compound & symmetry & case & functional & γ$_{surf}$ [J/m^2] \\
\hline
Sr2TaO3N & Immm & (011) surface & ML-r2SCAN & 1.14 \\
K2 P2 S6(110) surface & No. 71 & - & ML-r2SCAN & 0.12 \\